{"compound": "amorphous (SiO2)0.81(MgO)0.19", "method": "ML-hybrid DFT (HSE06)", "remark": "a learned potential made the glass", "estimated electronic gap counting tail states [eV]": 5.69}
{"compound": "Pr3TaO7", "space_group": "Cmcm, orthorhombic", "method": "ML-DFT (r2SCAN)", "hole effective mass [m_0]": 1.99}